Surrogate-model predictions

Q: What does surrogate HSE06 give for Re occupying one Si site in the first coordination shell of the C monovacancy in 4H-SiC (remark: shallow levels aren't counted)?
A: The transition level for +3/+2 relative to the VBM is 0.18 eV.